Machine-learning estimates, not calculations

compound & case & functional & pair binding energy at total charge 0 [eV] \\
\hline
3C-SiC & nearest-neighbor pair of Ge at a Si site and substitutional Be on the Si sublattice & estimated HSE06 & -0.04 \\